The numbers that follow are not calculations or measurements: all are machine-learned estimates of what the specified method would give. Some random noise has been added.

For a single Zr interstitial immediately neighbouring substitutional C on the Si site in Si (Fd-3m) (remark: all defects neutral), estimated HSE06 gives the pair binding energy as 0.3 eV.
At the estimated r2SCAN level, the segregation energy (energy change on moving the dopant from inside the semiconductor to its most stable interface site) for the B interstitial at the Ge(001) face beneath a layer of Eu (remark: an idealized interface) is about -3.6 eV.
In the estimated r2SCAN+rVV10 description of Sc(0001) deposited over N at an areal density of 4.9 nm^-2 on B-ended aluminium diboride-type ZrB2(0001) (remark: this method has passed no lab check, and failed one on pairs that react), the work of separation (relaxed, with the impurity staying on whichever surface gives the lower energy) is about 5.6 J/m2.
The estimated r2SCAN+rVV10 prediction for the relaxed separation work of the Cr(110)/Si3N4(10-10) (β-silicon nitride structure) interface after the addition of H at 11.8 atoms per nm² (remark: this method failed its lab check) is 1.8 J/m².
With estimated HSE06, the association energy (energy released on pairing, with all species neutral) for a single Ag interstitial as a nearest neighbour of substitutional Cl in germanium is about 1.6 eV.
Estimated HSE06 puts the binding energy (drop in energy from two distant neutral defects to one neutral pair) for substitutional Ca directly beside substitutional Ca in Ge (Fd-3m) at 2.8 eV.
We report the estimated HSE06 neutral binding energy (referenced to the two isolated neutral defects, positive if pairing is favoured) for N at an interstitial site in the first coordination shell of W on the Ce sublattice in CeO2 as 1.2 eV.
According to estimated HSE06, the pair stabilization energy (energy saved by combining two neutral defects into a neutral complex) for Mn on the Si sublattice paired with Br substituting for Ge at nearest-neighbour distance in SiGe, ordered as zinc blende (the real alloy is random) equals 2.2 eV.
The neutral-pair binding energy obtained with estimated HSE06 for a pair of adjacent defects in α-quartz SiO2 comprising the F_O substitutional defect and the S_O substitutional defect is -0.2 eV.
For the Rh(111)/X1 oxyorthosilicate-type La2SiO5(100) stack with 0.59 ML of B between the layers (remark: this method failed a lab check: a work of adhesion's change between two substrates), the work of separation expected from estimated r2SCAN+rVV10 is 2.1 J/m2.
Estimated minimum segregation energy (interface minus semiconductor interior, at the most favourable site) for a single C atom replacing Si sitting between the ErSi (CrB type) film and the Si(110) surface (remark: an idealized interface) (estimated r2SCAN): -0.72 eV.
The estimated HSE06 data give the complex binding energy (sum of the two neutral formation energies minus that of the neutral pair) for an interstitial C atom directly beside Co substituting for Si in SiGe as 2.1 eV.
In estimated r2SCAN, the bulk-to-interface segregation energy associated with the Nb_i defect at the Ir/SiGe(110) interface (remark: an idealized interface) is about -2.43 eV.
Estimated HSE06 | the vanadium interstitial paired with Nb on a host lattice site at nearest-neighbour distance in Ge | neutral binding energy (referenced to the two isolated neutral defects, positive if pairing is favoured) | 1.9 eV
Modelling silicon containing interstitial Ti attached to a single C4V defect with estimated HSE06, one finds that the trapping energy (energy released when the neutral cluster binds one more neutral interstitial) is 4.24 eV.
The estimated HSE06 result for the neutral binding energy (referenced to the two isolated neutral defects, positive if pairing is favoured) of substitutional F on the O site and the Sc interstitial on neighbouring sites in rock-salt MgO is 0.9 eV.
The estimated HSE06 incremental binding energy (separate cluster and interstitial minus the combined complex, all neutral) for a single SbV defect in Ge with a single O interstitial attached is 1.66 eV.
